A fitted model's guesses for known or invented materials

## Mo2Zn2Al2O11 (P2/c)
ML-r2SCAN shifted to the HSE06 gap results
n (E ∥ c, λ = 589 nm): 2.27